Surrogate-model predictions

According to surrogate HSE06, a nearest-neighbor Zr(Hf)–Mo(Hf) pair in monoclinic HfO2 (space group P2_1/c) has a pairing energy for (Mo(Hf)–Zr(Hf))^{-1} formed from Mo(Hf)^{-1} + Zr(Hf)^{0} (energy cost of separating the pair) of -0.03 eV.

At the ML-estimated HSE06 level, a nearest-neighbor Mn(Al)–C(N) pair in AlN shows a pairing energy for Fermi energy at mid-gap (energy cost of separating the pair) of 0.2 eV.

According to estimated HSE06, a nearest-neighbor N(O)–Mo(Ga) pair in monoclinic Ga2O3 has a pairing energy for (Mo(Ga)–N(O))^{0} formed from Mo(Ga)^{+1} + N(O)^{-1} (energy cost of separating the pair) of 0.84 eV.

According to ML-predicted HSE06, a nearest-neighbor F(O)–Ca(Si) pair in α-quartz SiO2 (space group P3_221) has a pairing energy for neutral pair from neutral constituents (energy cost of separating the pair) of 6.41 eV.

According to ML-HSE06, a nearest-neighbor Cl(i)–Be(C) pair in zinc blende SiC has a pairing energy for (Be(C)–Cl(i))^{+1} formed from Be(C)^{0} + Cl(i)^{+1} (energy cost of separating the pair) of 2.3 eV.

At the estimated HSE06 level, Ga on Al's site next to Ta on Al's site in theta-Al2O3 (space group C2/m) shows a pairing energy for (Ga(Al)–Ta(Al))^{+2} formed from Ga(Al)^{0} + Ta(Al)^{+2} (energy cost of separating the pair) of 0 eV.

According to surrogate HSE06, Hf on Si's site next to P on N's site in beta-Si3N4 (space group P63/m) has a pairing energy for (Hf(Si)–P(N))^{0} formed from Hf(Si)^{0} + P(N)^{0} (energy cost of separating the pair) of -0.22 eV.

According to ML-estimated HSE06, Zn migration by the interstitial mechanism in AlAs (space group F-43m) (zinc-blende, charge +2) has a migration barrier of 0.57 eV.

According to estimated HSE06, a pair made of vanadium at an interstitial site and cobalt at an interstitial site in c-BN has a pairing energy for (Co(i)–vanadium(i))^{+2} formed from Co(i)^{+1} + vanadium(i)^{+1} (energy cost of separating the pair) of 0.27 eV.

According to estimated r²SCAN, S migration by the interstitial mechanism in SnO2 (space group P42/mnm) (rutile, charge 0) has a migration barrier of 0.71 eV.

According to ML-estimated HSE06, interstitial Cu next to interstitial Ni in diamond cubic Si (space group Fd-3m) has a pairing energy for neutral pair from neutral constituents (energy cost of separating the pair) of 0.18 eV.

At the surrogate HSE06 level, a nearest-neighbor C(i)–Si(C) pair in C (space group Fd-3m) shows a pairing energy for Fermi energy at the valence band edge (energy cost of separating the pair) of 1.29 eV.